Machine-learning estimates, not calculations

With surrogate HSE06, we obtain for Cl on the Si sublattice with a single F interstitial as its nearest neighbour in 4H-SiC a binding energy for Cl_Si(+3) + F_i(-1) → Cl_Si–F_i(+2) of 2.83 eV. Calculations on a complex of the Mg-on-Hf substitution and a single I atom replacing O at nearest-neighbour separation in monoclinic HfO2 with surrogate HSE06 yield an energy released by the reaction I_O(-1) + Mg_Hf(-2) → I_O–Mg_Hf(-3) of 0.8 eV. With ML-predicted HSE06, we obtain for Mg at a site normally held by Al and one Nb atom in place of a host Al atom side by side in alpha-Al2O3 [R-3c] (remark: shallow levels aren't counted) a E(+1/0) − E_VBM of 4.2 eV. Calculations on O substituting for N next to a Sb atom occupying a Ga site in wurtzite GaN with estimated HSE06 yield a charge-neutral pair binding energy of 0.54 eV. With ML-estimated HSE06, we obtain for a nearest-neighbor pair of a Li interstitial and a Sr atom occupying a Zr site in monoclinic ZrO2 a binding energy (attraction positive) for Sr_Zr(0) + Li_i(+1) → Sr_Zr–Li_i(+1) of 0.34 eV. Calculations on an extra, interstitial carbon atom paired with an extra, interstitial chromium atom in diamond cubic Si with ML-predicted HSE06 (remark: shallow levels aren't counted) yield a +1/0 level relative to the VBM of 0.25 eV.